These calculated values have been blurred a little, so none is exact

compound, symmetry, system, functional, remark, result
low quartz (silicon dioxide), -, C dopant on an O site neighboring a P dopant on a Si site, approximate DFT-HSE06, the host may rearrange around C_O–P_Si(+3); C_O–P_Si(+3) may not be converged, transition level above valence band (+3/+1) 0.54 eV
aluminum nitride, -, C dopant on a N site neighboring a Ca dopant on an Al site, approximate DFT-HSE06, -, transition level above valence band (-1/-2) 3.21 eV
gallium(III) nitride, -, P dopant on a N site neighboring a Ga monovacancy, approximate DFT-HSE06, P_N–v_Ga can rearrange into a lower defect, transition level above valence band (-2/-3) 3.06 eV
hafnia, Pca2_1, La dopant on a Hf site neighboring a Mg dopant on a Hf site, approximate DFT-HSE06, -, transition level above valence band (0/-1) 1.22 eV